Surrogate-model predictions

formula  space group  case  functional  remark  result
alpha-Al2O3  -  As on Al's site next to Ti on Al's site  ML-predicted HSE06  -  complex binding energy for total charge +3 -0.76 eV
2H-WSe2  P63/mmc  Hf_W-P_W complex  surrogate HSE06  -  defect-pair binding energy for Hf_W(-1) + P_W(0) → Hf_W–P_W(-1) 0.78 eV
4H-SiC  -  F_C-Fe_i pair  estimated HSE06  -  binding energy (positive if they attract) (Fermi level at the conduction band's bottom) 2.13 eV
rock-salt MgO  -  Ba substituting for Mg paired with a Cu_i interstitial  ML-HSE06  shallow levels aren't counted  transition level below conduction band (+3/+2) 6.29 eV
zinc-blende GaP  -  1NN complex of an interstitial Be atom with one Mn atom in an interstitial position  ML-estimated HSE06  -  binding energy for Be_i(+2) + Mn_i(+1) → Be_i–Mn_i(+3) -0.37 eV
monoclinic HfO2  -  Mo on Hf's site next to Ti on Hf's site  ML-predicted HSE06  -  binding energy of the pair in charge state +2 0.17 eV
α-quartz SiO2  -  extra Cu atom between lattice sites with one Si atom in an interstitial position as its nearest neighbour  surrogate HSE06  shallow levels aren't counted  +3/+1 charge-state transition energy above the VBM 2.73 eV
Y2O3  Ia-3  interstitially diffusing As in the +1 charge state, bixbyite  surrogate r2SCAN  -  hopping barrier for long-range diffusion 1.07 eV
AlAs  -  Ta interstitial in the +2 charge state, zinc-blende  ML-estimated r2SCAN  -  migration energy 2.02 eV
anatase TiO2  -  F atom at an interstitial site beside a Ge atom occupying a Ti site  ML-HSE06  -  charge-conserving binding energy for Ge_Ti(0) + F_i(-1) → Ge_Ti–F_i(-1) 0.04 eV
TiSi2  Fddd  Ag migration by the vacancy mechanism, C54, on Si's site, paired with a vacancy of Si  ML-predicted r2SCAN  -  diffusion barrier 1.4 eV
wurtzite GaN  -  complex of Y at a Ga site and a Cl_i interstitial  ML-estimated HSE06  -  binding energy (positive if they attract) (between neutral defects) 0.47 eV
orthorhombic Si2N2O  -  interstitial Li beside a vacancy on the Si site  ML-predicted HSE06  -  complex binding energy for total charge -3 5.46 eV
bixbyite In2O3  -  Be in place of one In atom next to substitutional N on the O sublattice  surrogate HSE06  shallow levels aren't counted  energy of the +2/+1 transition above the valence band top 2.01 eV
wurtzite AlN  -  nearest-neighbor pair of a Fe_i interstitial and Fe substituting for Al  ML-HSE06  -  binding energy of the pair in charge state 0 1.42 eV
h-BN  -  Zr_B substitution next to a lithium atom at an interstitial site  ML-predicted HSE06  shallow levels aren't counted  +1/0 ionization level above the VBM 3.05 eV
SnO2  -  diffusing Pd interstitials in charge state +3, rutile  estimated HSE06  -  energy barrier for diffusion (excluding formation) 0.96 eV
silicon  -  one Ag atom in place of a host Si atom adjacent to Ag on the Si sublattice  surrogate HSE06  shallow levels aren't counted  -1/-2 charge-state transition energy above the VBM 1.05 eV
crystalline InGaZnO4, with Ga and Zn ordered in rows  -  iron at a gallium site next to magnesium replacing an indium atom  ML-predicted HSE06  -  association energy for Fe_Ga(0) + Mg_In(0) → Fe_Ga–Mg_In(0) 0.31 eV
LiTaO3  R3c  Te substituting O and migrating via a O vacancy [0], rhombohedral  ML-predicted r2SCAN  -  diffusion barrier 3.68 eV
baddeleyite (ZrO2)  -  Sr on Zr's site next to Ta on Zr's site  ML-estimated HSE06  shallow levels aren't counted  -1/-2 transition level relative to the CBM (downward) 0.26 eV
SiGe, ordered as zinc blende (the real alloy is random)  -  complex of substitutional N on the Ge site and La occupying one Ge site at nearest-neighbour separation  ML-estimated HSE06  -  fixed-charge binding energy (q = -1) 1.04 eV
beta-Ga2O3  C2/m  Li on Ga's site next to Y on Ga's site  ML-HSE06  shallow levels aren't counted  energy of the -1/-2 transition above the valence band top 1.74 eV
Hf0.5Zr0.5O2 in hafnia's polar orthorhombic form, with Hf and Zr in alternate (001) planes  -  sodium on the hafnium site next to a V_Zr vacancy  ML-HSE06  shallow levels aren't counted  -4/-5 thermodynamic level (from VBM) 2.25 eV